Q: What does ML-r²SCAN+rVV10 with HSE06 band edges give for nickel(111) on a sodium chloride (001) (rock salt structure) substrate?
A: The electron barrier is 2.73 eV.

Q: What does an ML model of the study of adsorption in HSE06+D4 (starting from r²SCAN's structures) give for the (0001) surface of NiPbO3 (R-3)?
A: The adsorption energy of OH by HSE06+D4 is 1.66 eV.

Task: estimate the ML-r²SCAN+rVV10 result for amorphous La–C (2 at.% La and 98 at.% C, density 3.021 g/cm³) (remark: a learned potential made the glass).
Answer: formation energy 0.57 eV/atom

Q: What does ML-r²SCAN+rVV10 with HSE06 band edges give for a S self-interstitial (S(i)) in Mg2SSe (P3m1) (at the defect's most favorable μ limit) (remark: further charges may be stable)?
A: The formation energy with Fermi level in mid gap is 1.55 eV.

Q: What does ML-hybrid DFT (HSE06) give for YMg2NbN4 (Pmn21)?
A: The electronic permittivity is 5.05.

Task: estimate the ML-DFT (r2SCAN) result for Al3In3GaBiSe12 (R3m).
Answer: electronic permittivity by r2SCAN 7.62

Task: estimate the ML-DFT (r2SCAN) result for Co3MgAl4 (P1).
Answer: estimated band gap 0.00 eV

Task: estimate the ML-DFT (r2SCAN) result for Ba14ScSn4As4 (P4/mmm).
Answer: estimated band gap 0.00 eV

Q: What does ML-DFT (r2SCAN) give for a neutral Sr-site vacancy (V(Sr)) in Sr3CdN3 (P63/m) (Sr-rich)?
A: The formation energy is 3.92 eV.

Task: estimate the ML-r²SCAN+rVV10 result for CsLaTeS (R3m).
Answer: hole mass 1.01 m_e

Q: What does ML-r²SCAN+rVV10 give for amorphous Si77N18B5 oxynitride with 40% N (remark: a learned potential made the glass)?
A: The density is 2.87 g/cm³.

Task: estimate the ML-DFT (r2SCAN) result for AcMgPuO6 (P312).
Answer: hole mass 3.3 m_e

Task: estimate the ML-r²SCAN with HSE06 band edges result for titanium monoboride on top of AlGaN2(000-1) (remark: this method failed a lab check).
Answer: electron barrier 0.97 eV

Task: estimate the ML-DFT (r2SCAN) result for LiPaO3 (R3c).
Answer: mean linear thermal expansion at 300 K 11.6 ppm/K

Task: estimate the ML-r²SCAN+rVV10 with HSE06 band edges result for the sodium octafluoroprotactinate(V) (001)/tin tungstate (010) heterojunction.
Answer: valence offset (film less substrate) -3.81 eV

Task: estimate the ML-r²SCAN with hybrid band edges result for amorphous Al0.5Er0.5O1.09N0.27 on SiGe (remark: a learned potential made the glass; this method failed a lab check; 4f levels left out).
Answer: electron barrier 1.90 eV

Q: What does ML-r²SCAN+rVV10 with HSE06 band edges give for Na(110) on Sb2O3(100) (valentinite structure)?
A: The electron barrier is 0.22 eV.

Task: estimate the ML-r²SCAN with HSE06 band edges result for La vacancy in La2Na2O2TeSe (P4mm) (remark: further charges may be stable).
Answer: transition level above valence band (0/-1) 0.31 eV

Task: estimate the ML-r²SCAN+U+rVV10 result for copper nitrate (Cu(NO3)2) (P-1).
Answer: bulk modulus 24.6 GPa

Task: estimate the ML-r²SCAN+rVV10 with HSE06 band edges result for the indium monoselenide (0001) [P63/mmc]/lithium oxide (111) heterojunction.
Answer: valence offset (film less substrate) -0.26 eV

Q: What does ML-hybrid DFT (HSE06) give for Mg substituting for Zn (Mg(Zn)) in α-zinc orthovanadate (remark: further charges may be stable)?
A: The transition level above valence band (0/-1) is 3.94 eV.

Task: estimate the ML-HSE06+SOC result for the In0.8125Ga0.1875As0.5625P0.4375/Zn0.75Mg0.25S0.4375Te0.5625 interface on InP(001) (remark: this method failed a lab check).
Answer: electron barrier from the first layer into the second 0.94 eV

Q: What does ML-r²SCAN+rVV10 with HSE06 band edges give for the tantalum diselenide–ML gallium(II) sulfide interface (remark: this method failed a lab check)?
A: The electron barrier is 1.95 eV.

Task: estimate the ML-r²SCAN+rVV10 result for P4/mmm TaRu(101) on Fm-3m LaSe(100) (remark: this method failed a lab check).
Answer: work of separation 2.14 J/m²